Q: What does ML-r²SCAN+rVV10 give for a P$\bar{3}$1m strontium metaantimonate (11$\bar{2}$0)/P$\bar{3}$m1 MgO$_{2}$H$_{2}$(0001) junction (remark: this method failed a lab check)?
A: The work of interfacial separation is 0.59 J/m².